{"formula": "LaHf₃Co₂Ni₁₅", "sg": "P4₂mc", "xc": "ML-r2SCAN meta-GGA", "resistivity times mean free path along best axis [×10⁻¹⁶ Ω m²]": 19.1}
{"formula": "Ni2Be8Al", "sg": "Pbcm", "xc": "ML-r2SCAN meta-GGA", "resistivity times mean free path along best axis [×10⁻¹⁶ Ω m²]": 13.3}